Surrogate-model predictions

Compound  Method  Remark  Work of separation [J m⁻²]
tetragonal actinium oxychloride (001) covered by bcc chromium(110)  estimated r2SCAN+rVV10  this method failed a lab check: work of separation  0.68
tetragonal V₃B₂(110) covered by orthorhombic vanadium monoboride (010)  estimated r2SCAN+rVV10  -  5.51